Compound & Symmetry & System & Functional & Remark & Result \\
\hline
Cr$_{5}$Sr & C2/m, no. 12 & (131) facet & an ML model of the study of adsorption in HSE06+D4 (starting from r2SCAN's structures) & - & adsorption energy of CO by HSE06+D4 -2.5 eV \\
Cu$_{2}$MgSiSeS$_{3}$ & Cm, no. 8 & Cs$_\text{Mg}$ center, in the growth limit that most favours this defect & ML-r2SCAN with HSE06 band edges & further charges may be stable & formation energy with Fermi level in mid gap 1.8 eV \\
TiIn$_{12}$ & P6/mmm, no. 191 & - & ML-r2SCAN+rVV10 & - & predicted band gap 0.0 eV \\
RbHf4N5 & P63mc & - & ML-r²SCAN & - & shear modulus 105 GPa \\
amorphous Sb16In18Se66 & - & - & ML-r2SCAN with HSE06's shift & a learned potential made the glass; this method failed a lab check & predicted Tauc gap 1.3 eV \\
Te4O9 & R-3 & - & ML-r2SCAN+rVV10 & - & predicted band gap 2.8 eV \\
CaSnO3/PbSnO3 on SrTiO3(001) & - & - & an ML model of a dielectric-dependent hybrid+SOC & this method failed a lab check & electron barrier from the first layer into the second -0.7 eV \\
Ba$_{2}$CuRuO$_{6}$ & P6$_{3}$/mmc, no. 194 & - & ML-GGA-PBEsol & - & shear modulus 49 GPa \\
BaMgF$_{4}$(010)/cubic ZrO$_{2}$(111) heterointerface & - & - & ML-r2SCAN+rVV10 with HSE06 band edges & - & valence offset (film less substrate) -2.9 eV \\
amorphous Ge38Si32S30 & - & - & an ML model of a learned potential & - & density 3.4 g/cm³ \\
amorphous SiO2/HfO2 with an oxide layer of 50% Eu and 50% Mg & - & - & ML-r²SCAN & a learned potential made the glass; this method failed a lab check; the HfO2 is largely crystalline & threshold shift -0.40 V \\
melt-quenched amorphous lanthanum tantalum aluminum oxide (Ta/(La+Ta+Al) = 0.23, Al/(La+Ta+Al) = 0.14) & - & - & ML-r2SCAN with HSE06's shift & a learned potential made the glass; this method failed a lab check & predicted Tauc gap 5.2 eV \\
LiBaN & P4/nmm & - & ML-HSE & - & predicted band gap 1.0 eV \\
CaIn$_{2}$O$_{4}$ & Fd-3m, no. 227 & V$_\text{O}^{0}$ center, O-rich & ML-r²SCAN & - & defect formation energy 4.8 eV \\
Pm-3m TmAu(110) on P-3m1 CaMg2Sb2(0001) & - & - & ML-r2SCAN+rVV10 with HSE06 band edges & this method failed a lab check; 4f levels left out & electron barrier 0.5 eV \\
Zn3PTe2 & P-62m & (11-21) surface & ML-r2SCAN+rVV10 & - & surface energy 0.4 J/m² \\
melt-quenched amorphous HfSiAlON (21.1 at.% Hf, 12.6 at.% Si, 3.3 at.% Al, 44.1 at.% O and 18.9 at.% N) & - & - & ML-r²SCAN & a learned potential made the glass & static dielectric constant 15 \\
NiBi2 on AlN(10-10) & - & - & ML-r²SCAN & - & interface energy 2.2 J/m² \\
Na$_{3}$Cu$_{3}$As$_{2}$ & R-3m, no. 166 & Na$_\text{As}$ center & ML-DD-RSH-CAM & further charges may be stable & transition level above valence band (0/-1) 0.9 eV \\
amorphous Si10As18Te54S18 & - & - & ML-r2SCAN+D3 & a learned potential made the glass & formation energy 0.0 eV/atom \\
Na2MnI4 & Pbam & - & ML-r2SCAN+U & without LO-TO splitting & top optical phonon 184 cm⁻¹ \\
Ba$_{6}$CaNi$_{2}$Mo$_{3}$O$_{18}$ & I4/m, no. 87 & - & ML-r²SCAN & - & predicted band gap 2.0 eV \\
Y$_{4}$AlNiRuRh$_{2}$ & R3m, no. 160 & - & ML-GGA-PBEsol & - & resistivity at 300 K 29 μΩ cm \\
Hf2Fe3Co & R-3m & (10-17) surface & ML-RPBE & - & adsorption energy of H by RPBE -0.8 eV \\
ordered Cu$_{3}$Ta$_{0.6}$Nb$_{0.4}$S$_{4}$ & P-42m, no. 111 & - & ML-r²SCAN & - & hole mass 1.2 m_e \\
Pt3Lu on amorphous ZrO2 & - & - & ML-r²SCAN & a learned potential made the glass; this method failed a lab check & effective work function 4.5 eV \\
BaCaZnP$_{2}$ & Cmc2$_{1}$, no. 36 & - & ML-r²SCAN & without LO-TO splitting & top optical phonon 306 cm⁻¹ \\
TaVRhIr & Pmmm, no. 47 & - & ML-r²SCAN & - & energy of formation -0.6 eV per atom \\
LiBa$_{3}$Pu$_{2}$O$_{9}$ & Cm, no. 8 & - & ML-r2SCAN+U & - & mean electron mass 19 electron masses \\
Cs$_{3}$Bi$_{2}$NbV$_{2}$O$_{12}$ & Cc, no. 9 & temperature: 300 & ML-r²SCAN & - & mean lattice thermal conductivity with one isotope of each element at 300 K by the Boltzmann equation in r2SCAN 0.6 W/(m K) \\
Ba4SrMo2P4O13 & C2/c & - & ML-HSE & - & electronic permittivity 3.6 \\
amorphous La69Ga31 oxynitride with 34% N & - & - & ML-r²SCAN & a learned potential made the glass & predicted gap with tail states 2.5 eV \\